Estimates from a network trained on simulations (not simulated directly)

Calculations on the Y-Sc-Ga compound Y4ScGa12 (space group Im-3m, No. 229) with ML-DFT (r2SCAN) yield a bulk modulus B0 of 80 GPa.
With ML-DFT (PBEsol), we obtain for Cu2CdSiS4 (space group Pmn21, No. 31) a bulk modulus B0 of 80 GPa.
Calculations on the Y-In-Ga-Ir compound Y4In6Ga5Ir5 (space group I-4, No. 82) with ML-DFT (r2SCAN) yield a bulk modulus B0 of 112 GPa.
Calculations on RaSrSiS4 (space group P21/m, No. 11) with ML-r²SCAN+rVV10 yield a bulk modulus B0 of 36.6 GPa.